Estimates for ideal, clean interfaces

ML-r²SCAN+rVV10 gives a hexagonal Nb4AlC3 (0001)/hexagonal gallium nitride (11-20) stack (remark: this method failed a lab check: work of separation) an ideal work of separation of 2.98 J/m2.

ML-r²SCAN+rVV10 gives an orthorhombic diniobium carbide (201)/tetragonal BaNb4O6 (001) stack an ideal work of separation of 2.67 J/m2.